Surrogate-model predictions

Compound, Symmetry, Case, Functional, Remark, Result
zinc-blende ZnSe, F-43m, Al on Zn's site next to Si on Zn's site, ML-HSE06, shallow levels aren't counted, transition level ε(+/3+) measured down from the CBM 0.8 eV
wurtzite aluminum nitride, -, C at the Al position adjacent to Mn at the Al position (CAl–MnAl), ML-HSE06, shallow levels aren't counted, transition level ε(2-/-) measured down from the CBM 1.09 eV
HZO, Pc, "Ga at the O position adjacent to an O-on-Zr antisite defect (GaO–OZr), an ordered alloy", surrogate HSE06, shallow levels aren't counted, transition level ε(5-/4-) measured down from the CBM 0.97 eV
cassiterite (stannic oxide), -, C at the O position adjacent to an O monovacancy (CO–VO), ML-HSE06, shallow levels aren't counted, transition level ε(6+/8+) measured down from the CBM 2.5 eV